Neural-network predictions for real and hypothetical materials:

With ML-r2SCAN, we obtain for the Pb–Ag exchange defect in AgPbO2 (P3m1) (charge: 0) an energy cost of swapping two nearby atoms of 0.58 eV.

Calculations on glassy GeO2-TeO2-ZrO2-SiO2 (molar ratio 64:21:12:3) with ML-r2SCAN (remark: a learned potential made the glass) yield an ε(0) of 9.5.

With ML-r2SCAN+rVV10 with HSE06 band edges, we obtain for the Nb vacancy (V_Nb) in BiSn5NbS9 (R32) (remark: further charges may be stable) an acceptor level (0/-) above Ev of 0.13 eV.

With ML-r2SCAN+rVV10, we obtain for magnesium sulfide (100)/scandium arsenide (100) (remark: this method failed a lab check) a work of separation W_sep of 0.73 J m⁻².

Calculations on Cu3Au(111) on ZrO2(101) (tetragonal zirconia structure) with ML-r2SCAN+rVV10 (remark: this method failed a lab check) yield a work of separation W_sep of 0.85 J m⁻².

Calculations on Re(0001) on Zr-ended ZrB2(0001) (aluminium diboride structure) with ML-r2SCAN+rVV10 (remark: this method failed a lab check) yield a work of separation W_sep of 4.98 J m⁻².

Calculations on Y2O2S (yttrium oxysulphide) (R-3) with ML-GW (G0W0 from r2SCAN) yield an estimated bandgap energy of 5.03 eV.

Calculations on the NaHoS2(10-14)/hexagonal cadmium sulfide (10-10) heterojunction with ML-r2SCAN+rVV10 with HSE06 band edges (remark: 4f levels left out) yield a valence band offset (film relative to the substrate) of -0.18 eV.

With ML-r2SCAN+rVV10, we obtain for magnesium fluoride (110)/strontium oxide (100) (remark: this method failed a lab check) a work of separation W_sep of 0.50 J m⁻².

With ML-r2SCAN+rVV10 with HSE06 band edges, we obtain for cadmium(0001) on a scandium disilicate (111) (thortveitite type) substrate an electron barrier height of 1.92 eV.

With ML-r2SCAN+rVV10, we obtain for glassy Te47As24Ge15Sb14 (remark: a learned potential made the glass) a Young's modulus (Y) of 22.4 GPa.

Calculations on the (211) surface of half-Heusler CoTaSb with ML-RPBE yield a RPBE adsorption energy of OH of -1.35 eV.

With ML-r2SCAN+rVV10, we obtain for amorphous Ge55P14Se31 (remark: a learned potential made the glass) a dens. of 4.66 g cm⁻³.

With ML-r2SCAN, we obtain for GaFe6La12 (Im-3) a plasma frequency of 1.87 eV.

With an ML model of a dielectric-dependent hybrid + SOC, we obtain for the SrSn0.75Ti0.25O3/calcium metagermanate heterojunction on NdGaO3(001) (remark: this method failed a lab check) a valence band offset (first layer relative to the second layer) of -0.17 eV.

With ML-r2SCAN, we obtain for Rh and Mn on each other's sites in Mn3Rh (Fm-3m) (charge: 0) an energy cost of swapping two nearby atoms of 0.22 eV.

With ML-r2SCAN, we obtain for La7YCo4Ge16Ir12 (P-4m2) a modulus of rigidity of 54 GPa.

Calculations on the (110) surface of GaMg2Ca3 (Cmmm) with ML-r2SCAN yield a work function of 2.96 eV.

Calculations on glassy In2O3–Ga2O3–MgO–WO3 (39.7 mol% In2O3, 19 mol% Ga2O3, 28.6 mol% MgO, 12.7 mol% WO3) with ML-r2SCAN+rVV10 (remark: a learned potential made the glass) yield a Young's modulus (Y) of 106 GPa.

Calculations on Sr(OCN)I (Pnma) with ML-r2SCAN yield a hole effective mass mp* of 2.21 m₀.

Calculations on UVRbO6 (P21/c) with ML-r2SCAN+U yield a bulk modulus K of 34.8 GPa.

Calculations on the S vacancy (V_S) in ZnCdS2 (P-4m2) with ML-DD-RSH-CAM (remark: further charges may be stable) yield an acceptor level (0/-) above Ev of 3.24 eV.

Calculations on CuLa2TeSe3 (P1) with ML-r2SCAN+rVV10 yield a formation energy from the elements of -1.63 eV atom⁻¹.

Calculations on hexagonal molybdenum disulfide (0001)/InCr3(111) [Pm-3m], coincidence cell 3 with ML-r2SCAN+rVV10 (remark: this method failed a lab check) yield a work of separation W_sep of 1.13 J m⁻².